{"compound": "AgMg(110) on B-ended Ta2B(001) (CuAl2 structure)", "method": "ML-r2SCAN+rVV10", "remark": "this method failed a lab check", "interfacial work of separation [J/m^2]": 2.67}
{"compound": "Sb(0001) on Sr-ended SrVO3(001) (cubic perovskite structure)", "method": "ML-r2SCAN+rVV10", "remark": "this method failed a lab check", "interfacial work of separation [J/m^2]": 0.65}
{"compound": "Cd(0001) on Ti-ended Ti2SnC(0001) (211 MAX structure)", "method": "ML-r2SCAN+rVV10", "remark": "this method failed a lab check", "interfacial work of separation [J/m^2]": 2.96}
{"compound": "Ti (0001)/V-terminated V₂AlC (0001)", "method": "ML-r2SCAN+rVV10", "remark": "this method failed a lab check", "interfacial work of separation [J/m^2]": 4.88}
{"compound": "CuPd(110) on TaN-ended TaN(0001) (ε-TaN structure)", "method": "ML-r2SCAN+rVV10", "remark": "this method failed a lab check", "interfacial work of separation [J/m^2]": 2.38}
{"compound": "Y(0001) on Al2O3(01−12) (corundum structure)", "method": "ML-r2SCAN+rVV10", "remark": "this method failed a lab check", "interfacial work of separation [J/m^2]": 2.00}
{"compound": "Bi (0001)/HfC (110)", "method": "ML-r2SCAN+rVV10", "remark": "this method failed a lab check", "interfacial work of separation [J/m^2]": 1.89}
{"compound": "Ru (0001)/Pd₂Si (11−21)", "method": "ML-r2SCAN+rVV10", "remark": "this method failed a lab check", "interfacial work of separation [J/m^2]": 4.03}
{"compound": "Pd(001) on CuAlO2(01−12) (delafossite structure)", "method": "ML-r2SCAN+rVV10", "remark": "this method failed a lab check", "interfacial work of separation [J/m^2]": 1.45}
{"compound": "Fe (110)/LaOBr (001)", "method": "ML-r2SCAN+rVV10", "remark": "this method failed a lab check", "interfacial work of separation [J/m^2]": 0.55}
{"compound": "Ag (001)/Mo₂N (100)", "method": "ML-r2SCAN+rVV10", "remark": "this method failed a lab check", "interfacial work of separation [J/m^2]": 2.28}
{"compound": "Al3Sc(111) on GeO2(100) (rutile structure)", "method": "ML-r2SCAN+rVV10", "remark": "this method failed a lab check", "interfacial work of separation [J/m^2]": 2.27}
{"compound": "Bi (0001)/N-terminated Ta₂N (11−21)", "method": "ML-r2SCAN+rVV10", "remark": "this method failed a lab check", "interfacial work of separation [J/m^2]": 0.67}
{"compound": "Sc (0001)/C-terminated MoC (0001)", "method": "ML-r2SCAN+rVV10", "remark": "this method failed a lab check", "interfacial work of separation [J/m^2]": 6.27}
{"compound": "Nb(110) on TaSi2(10−11) (C40 structure)", "method": "ML-r2SCAN+rVV10", "remark": "this method failed a lab check", "interfacial work of separation [J/m^2]": 4.13}
{"compound": "RuAl(110) on CoSi2(110) (fluorite structure)", "method": "ML-r2SCAN+rVV10", "remark": "this method failed a lab check", "interfacial work of separation [J/m^2]": 4.21}
{"compound": "Tl (0001)/CaTiO₃ (100)", "method": "ML-r2SCAN+rVV10", "remark": "this method failed a lab check", "interfacial work of separation [J/m^2]": 0.52}
{"compound": "Al (111)/PdCoO₂ (01−11)", "method": "ML-r2SCAN+rVV10", "remark": "this method failed a lab check", "interfacial work of separation [J/m^2]": 3.09}
{"compound": "Al (001)/Pt₂Si (101)", "method": "ML-r2SCAN+rVV10", "remark": "this method failed a lab check", "interfacial work of separation [J/m^2]": 2.89}
{"compound": "Fe (110)/Ni₂Si (100)", "method": "ML-r2SCAN+rVV10", "remark": "this method failed a lab check", "interfacial work of separation [J/m^2]": 4.14}
{"compound": "Ni (111)/KBr (110)", "method": "ML-r2SCAN+rVV10", "remark": "this method failed a lab check", "interfacial work of separation [J/m^2]": 0.56}
{"compound": "Pt (111)/NbB (111)", "method": "ML-r2SCAN+rVV10", "remark": "this method failed a lab check", "interfacial work of separation [J/m^2]": 4.84}
{"compound": "CuAu (101)/NbN (110)", "method": "ML-r2SCAN+rVV10", "remark": "this method failed a lab check", "interfacial work of separation [J/m^2]": 2.63}
{"compound": "Au (111)/B-terminated ScB₂ (11−21)", "method": "ML-r2SCAN+rVV10", "remark": "this method failed a lab check", "interfacial work of separation [J/m^2]": 2.83}
{"compound": "Cu (001)/SrO (110)", "method": "ML-r2SCAN+rVV10", "remark": "this method failed a lab check", "interfacial work of separation [J/m^2]": 1.37}
{"compound": "Ir(001) on Si-ended Ti3SiC2(0001) (312 MAX structure)", "method": "ML-r2SCAN+rVV10", "remark": "this method failed a lab check", "interfacial work of separation [J/m^2]": 5.44}
{"compound": "Fe (110)/Si-terminated W₅Si₃ (110)", "method": "ML-r2SCAN+rVV10", "remark": "this method failed a lab check", "interfacial work of separation [J/m^2]": 3.99}
{"compound": "Ni (001)/MgWO₄ (−111)", "method": "ML-r2SCAN+rVV10", "remark": "this method failed a lab check", "interfacial work of separation [J/m^2]": 1.29}
{"compound": "Tl (0001)/MoN-terminated MoN (11−20)", "method": "ML-r2SCAN+rVV10", "remark": "this method failed a lab check", "interfacial work of separation [J/m^2]": 1.62}
{"compound": "Rh(001) on TaN-ended TaN(11−21) (ε-TaN structure)", "method": "ML-r2SCAN+rVV10", "remark": "this method failed a lab check", "interfacial work of separation [J/m^2]": 4.23}
{"compound": "Tl (0001)/RhSi (001)", "method": "ML-r2SCAN+rVV10", "remark": "this method failed a lab check", "interfacial work of separation [J/m^2]": 1.39}
{"compound": "CuPd (110)/BaSO₄ (100)", "method": "ML-r2SCAN+rVV10", "remark": "this method failed a lab check", "interfacial work of separation [J/m^2]": 0.57}